Properties predicted by machine learning for known or invented materials:

Within an ML model of the study of a defect (r2SCAN, against HSE06's band edges), B(i) in SrCaZn2As3 (#12) (remark: further charges may be stable) is found to have a defect formation enthalpy at mid-gap EF under the growth conditions most favourable to the defect of 3.46 eV.

Within ML-r2SCAN with HSE06 band edges, Br(S) in ordered Mg0.4Zn0.6Se0.2S0.8 (#119) (in the growth that favours it most) (remark: further charges may be stable) is found to have a defect formation energy E^f for a mid-gap Fermi level of 0.12 eV.

Within ML-r2SCAN with HSE06 band edges, V(Te) in ordered CdTe0.0625S0.9375 (#229) (in the growth that favours it most) (remark: further charges may be stable) is found to have a defect formation energy E^f for a mid-gap Fermi level of -0.54 eV.

Dy(Mg) in ordered Mg0.75Hg0.25S (#31) (in the growth that favours it most) was studied in ML-r2SCAN with HSE06 band edges (remark: further charges may be stable), where its defect formation energy E^f for a mid-gap Fermi level equals 0.55 eV.

Within ML-r2SCAN with HSE06 band edges, V(Po) in LaAgPoS (#166) (in the growth that favours it most) (remark: further charges may be stable) is found to have a defect formation energy E^f for a mid-gap Fermi level of 1.98 eV.

Interstitial Te in Sc2Te3 (Fddd) (in the growth that favours it most) was studied in ML-r2SCAN with HSE06 band edges (remark: further charges may be stable), where its defect formation energy E^f for a mid-gap Fermi level equals 2.02 eV.

Within ML-r2SCAN+rVV10 with HSE06 band edges, Te(Al) in chalcopyrite CuAlTe2 (in the growth that favours it most) (remark: further charges may be stable) is found to have a defect formation energy E^f for a mid-gap Fermi level of 1.43 eV.

Within ML-r2SCAN with HSE06 band edges, Na(Ba) in Ba4Al2O7 (#14) (in the growth that favours it most) (remark: further charges may be stable) is found to have a defect formation energy E^f for a mid-gap Fermi level of -0.44 eV.

Within an ML model of the study of a defect (r2SCAN, against HSE06's band edges, with one trapped carrier's self-interaction removed), Na(Ga) in ordered Ga0.25Al1.75O3 (#148) (remark: further charges may be stable) is found to have a defect formation enthalpy at mid-gap EF under the growth conditions most favourable to the defect of 0.89 eV.

Within ML-r2SCAN with HSE06 band edges, Rh on Mg's site in MgSb2O4 (P42/mbc) (in the growth that favours it most) (remark: further charges may be stable) is found to have a defect formation energy E^f for a mid-gap Fermi level of 0.73 eV.

V(As) in ordered TlAsSe1.5S0.5 (#5) (in the growth that favours it most) was studied in ML-r2SCAN with HSE06 band edges (remark: further charges may be stable), where its defect formation energy E^f for a mid-gap Fermi level equals 0.80 eV.

Within ML-r2SCAN with HSE06 band edges, In(Ge) in Cu2ZnGeSe2S2 (#31) (in the growth that favours it most) (remark: further charges may be stable) is found to have a defect formation energy E^f for a mid-gap Fermi level of 0.49 eV.

Br(i) in Bi3O2S3 (#139) was studied in an ML model of the study of a defect (r2SCAN+rVV10, against HSE06's band edges) (remark: further charges may be stable), where its defect formation enthalpy at mid-gap EF under the growth conditions most favourable to the defect equals 2.83 eV.

Dy(i) in Dy3IrO6 (#148) (in the growth that favours it most) was studied in ML-r2SCAN with HSE06 band edges (remark: further charges may be stable), where its defect formation energy E^f for a mid-gap Fermi level equals 4.79 eV.

Within ML-r2SCAN with HSE06 band edges, S(F) in LiAsF6 (#148) (in the growth that favours it most) (remark: further charges may be stable) is found to have a defect formation energy E^f for a mid-gap Fermi level of 2.57 eV.

Within ML-r2SCAN with HSE06 band edges, Ga(Ta) in Sr4Ta2GaRhO12 (#225) (in the growth that favours it most) (remark: further charges may be stable) is found to have a defect formation energy E^f for a mid-gap Fermi level of -0.72 eV.